Surrogate-model predictions

| crystal | symmetry | system | functional | remark | result |
|---|---|---|---|---|---|
| monoclinic HfO2 | P21/c | Ni replacing a Hf atom paired with S on the O site | ML-estimated HSE06 | - | stabilization energy of the pair in Ni_Hf(-2) + S_O(+2) → Ni_Hf–S_O(0) 2.75 eV |
| wurtzite GaN | - | 1NN complex of Mo on the Ga sublattice with an extra F atom between lattice sites | surrogate HSE06 | - | pair binding energy at total charge +2 1.68 eV |
| wurtzite AlN | P63mc | Si_N-V_Al complex | estimated HSE06 | shallow levels aren't counted | ε(+1/0) referenced to the valence band edge 2.58 eV |
| 4H-SiC | - | pair made of an interstitial Ni atom and an interstitial vanadium atom | ML-estimated HSE | - | binding energy Eb (positive means attraction) for (Ni_i-vanadium_i)^0 from Ni_i^0 + vanadium_i^0 1.05 eV |
| crystalline InGaZnO4, with Ga and Zn ordered in rows | - | nearest-neighbour pair of a single Ba atom replacing Zn and the Ga vacancy | ML-HSE06 | - | association energy for Ba_Zn(0) + v_Ga(0) → Ba_Zn–v_Ga(0) 1.46 eV |
| β-Si3N4 | P63/m | complex of a Ca_Si substitution and Se in place of one N atom | ML-estimated HSE06 | shallow levels aren't counted | E(0/-1) − E_VBM 1.46 eV |
| Hf0.5Zr0.5O2 in hafnia's polar orthorhombic form, with Hf and Zr in alternate (001) planes | - | P_Zr-O_i complex | ML-estimated HSE06 | - | energy gain upon P_Zr(-3) + O_i(-2) → P_Zr–O_i(-5) 0.11 eV |
| rhombohedral LaAlO3 | - | first-neighbour pair formed by Sn occupying one Al site and Ta at a site normally held by La | ML-HSE06 | - | binding energy for Sn_Al(0) + Ta_La(0) → Sn_Al–Ta_La(0) 0.45 eV |